Predictions of a model fitted to DFT for known or invented materials (not calculations):

| Formula | Symmetry | Functional | Result |
|---|---|---|---|
| Cs4InBi2 | P2_1/c | ML-r2SCAN, quasi-harmonic to first order | average linear CTE at 300 K (r2SCAN) 31 10⁻⁶/K |
| BaZn2O3 | Cmc21 | ML-r2SCAN, quasi-harmonic to first order | average linear CTE at 300 K (r2SCAN) 8 10⁻⁶/K |
| GaMo2O6 | P4_2/mnm | ML-r2SCAN, quasi-harmonic to first order | average linear CTE at 300 K (r2SCAN) 5 10⁻⁶/K |
| La2PdO | Cmcm | ML-r2SCAN, quasi-harmonic to first order | average linear CTE at 300 K (r2SCAN) 12 10⁻⁶/K |
| Ra2PuSnO6 | Fm-3m | ML-r2SCAN | direction-averaged coefficient of linear thermal expansion (CLTE) at 300 K 9 10⁻⁶/K |
| ZnSi64 | C2/m | ML-r2SCAN, quasi-harmonic to first order | average linear CTE at 300 K (r2SCAN) 4 10⁻⁶/K |
| YSn | Pm-3m | ML-r2SCAN | direction-averaged coefficient of linear thermal expansion (CLTE) at 300 K 17 10⁻⁶/K |
| W18O53 | P-1 | ML-r2SCAN | direction-averaged coefficient of linear thermal expansion (CLTE) at 300 K 3 10⁻⁶/K |
| La6GeW3O19 | P4/nmm | ML-r2SCAN, quasi-harmonic to first order | average linear CTE at 300 K (r2SCAN) 9 10⁻⁶/K |
| Ti12SiGe3O32 | P-1 | ML-r2SCAN, quasi-harmonic to first order | average linear CTE at 300 K (r2SCAN) 7 10⁻⁶/K |
| Sc2O | I4_1/amd | ML-r2SCAN, quasi-harmonic to first order | average linear CTE at 300 K (r2SCAN) 9 10⁻⁶/K |
| Ti3In | P6_3/mmc | ML-r2SCAN | direction-averaged coefficient of linear thermal expansion (CLTE) at 300 K 9 10⁻⁶/K |
| SmTlSi | Cmcm | ML-r2SCAN, quasi-harmonic to first order | average linear CTE at 300 K (r2SCAN) 16 10⁻⁶/K |
| LiLuC2 | Pmmn | ML-r2SCAN | direction-averaged coefficient of linear thermal expansion (CLTE) at 300 K 13 10⁻⁶/K |
| Sr4Hf3O10 | I4/mmm | ML-r2SCAN | direction-averaged coefficient of linear thermal expansion (CLTE) at 300 K 8 10⁻⁶/K |
| La4TaNb2Sb4 | P4/nmm | ML-r2SCAN, quasi-harmonic to first order | average linear CTE at 300 K (r2SCAN) 9 10⁻⁶/K |